Machine-learning estimates, not calculations

## beta-Ga$_{2}$O$_{3}$, Zn-N pair (Zn$_\text{Ga}$–N$_\text{i}$)
ML-predicted DFT-HSE06 results
complex binding energy (energy cost of separating the pair) for Fermi level at the host's own trapped hole's level: 0.37 eV

## quartz (SiO$_{2}$) (space group P3$_{2}$21, #154), Al-Ca pair (AlSi–CaSi)
surrogate DFT-HSE06 results
complex binding energy (energy cost of separating the pair) for (Al$_\text{Si}$–Ca$_\text{Si}$)$^{2-}$ formed from Al$_\text{Si}^{1-}$ + Ca$_\text{Si}^{1-}$: -0.24 eV